Learned estimates of DFT results for real and hypothetical materials

formula, symmetry, system, theory, remark, result
ZnSbSe2F, Pca21, -, ML-r2SCAN+rVV10, -, bulk modulus 32.7 GPa
(100)-oriented Al7TcNi2 surface, C2/c, -, ML-r2SCAN, -, surface energy 1.61 J/m²
monolayer SnO contacted by Td-MoTe2, -, -, ML-r2SCAN+rVV10 with HSE06 band edges, this method failed a lab check, electron barrier 2.51 eV
"glassy tin aluminum zinc niobium oxide (Al/(Sn+Al+Zn+Nb) = 0.32, Zn/(Sn+Al+Zn+Nb) = 0.21, Nb/(Sn+Al+Zn+Nb) = 0.08)", -, -, ML-r2SCAN, a learned potential made the glass, static dielectric constant 13.3
Ni3B/GaN(0001), -, -, ML-r2SCAN, -, interface energy 1.94 J/m²
"ScCu/Si(111), with segregated Er", -, -, ML-r2SCAN with HSE06 band edges, this method failed a lab check; 4f levels left out, electron barrier 0.17 eV
(111)-oriented HfAl2 surface, Fm-3m, -, ML-RPBE, -, adsorption energy of S by RPBE -2.09 eV
CrVO4-type AlPO4, -, Fe interstitial (Fe_i), "an ML model of the study of a defect (r2SCAN, against HSE06's band edges, with one trapped carrier's self-interaction removed)", further charges may be stable, "defect's formation energy in mid-gap, under the growth that favours it 3.61 eV"
BaSnSb2, I-42d, -, ML-r2SCAN+rVV10, -, shear modulus 11.7 GPa
BaLa2Se4, I-42d, -, ML-r2SCAN and r2SCAN+rVV10, -, static dielectric constant 19.0
monolayer α-In2Se3 (octahedral In down) on ZrC(100), -, -, ML-r2SCAN+rVV10 with HSE06 band edges, this method failed a lab check, electron barrier -0.51 eV
Sc6Al5Ag4Au5, Amm2, -, ML-r2SCAN, -, plasma frequency 2.96 eV
(201)-oriented CaTaSbO6 surface, Pna21, from the bulk band edges, ML-r2SCAN, -, ionization energy 7.37 eV
RuAl/Ge(111), -, -, ML-r2SCAN, -, interface energy 0.86 J/m²
Pr2Cd9Ag5Sn4, I-43m, "Cd and Ag on each other's sites, charge: 0", ML-r2SCAN, -, energy to exchange two nearby atoms 0.15 eV
CsLaTeSe, P63mc, -, ML-r2SCAN+rVV10, -, electron effective mass 0.61 electron masses
PbY2Te4, C2/m, T = 300 K, ML-r2SCAN, -, isotopically pure lattice thermal conductivity 1.16 W/(m K)
MgSiCSeO7, C2, -, ML-HSE06, -, predicted band gap 5.92 eV
(130)-oriented CaSnO3 surface, Imma, -, ML-r2SCAN, -, ionization energy 5.74 eV
Rb2Mg(MoO4)2·6H2O, P21/c, -, ML-r2SCAN+U, -, hole mass 20.9 m_e
amorphous ZrO2 with an Ag3Y metal gate, -, -, ML-r2SCAN, a learned potential made the glass, unrelaxed work of separation 2.41 J/m²
I-42m Ag2ZnSnS4(001) covered by I-42d AgAlTe2(101), -, -, ML-r2SCAN+rVV10 with HSE06 band edges, -, valence offset (film less substrate) 0.17 eV
Fd-3m ZrW2(100)/Cmc21 BaMgF4(010), -, -, ML-r2SCAN+rVV10 with HSE06 band edges, this method failed a lab check, electron barrier 2.00 eV
Fe(110) on CaSnO3(001) (orthorhombic perovskite structure), -, -, ML-r2SCAN+rVV10, this method failed a lab check, work of separation 2.58 J/m²